Surrogate-model predictions for real and hypothetical materials:

Calculations on melt-quenched amorphous Si₀.₅La₀.₂₃Ba₀.₁₆Y₀.₁₁O₁.₆₇ with ML-r2SCAN+rVV10 (remark: a learned potential made the glass) yield an energy of formation of -3.4 eV/atom. With ML-r2SCAN+rVV10, we obtain for melt-quenched amorphous silicon zirconium oxynitride (Zr/(Si+Zr) = 0.22, N/(N+O) = 0.5) (remark: a learned potential made the glass) an energy of formation of -2.1 eV/atom.